## TiNiAs [Pnma, No. 62], (001) facet
an ML model of the study of adsorption in HSE06+D4 (starting from r2SCAN's structures) results
hydrogen adsorption energy E_ads at the HSE06-D4 level: -1.0 eV

## AlCu₇O₁₂ [Im3̄, No. 204], (100) facet
ML-RPBE results
E_ad of O using RPBE: 2.7 eV

## Pd₅Ir₃ [Cmmm, No. 65], (021) facet
ML-RPBE results
OH adsorption energy (RPBE): 0.4 eV

## Mg3Hf2TaN6 [C2/m], (001) surface
an ML model of the study of adsorption in HSE06+D4 (starting from r2SCAN's structures) results
hydrogen adsorption energy E_ads at the HSE06-D4 level: -0.8 eV